Estimated by a model fitted to DFT

[ML-HSE06 hybrid DFT] α-quartz SiO2, Nb(Si)–P(O) center: pairing energy for Nb(Si)• + P(O)••• -> (Nb(Si)–P(O))•••• (> 0 is attractive) = 0.07 eV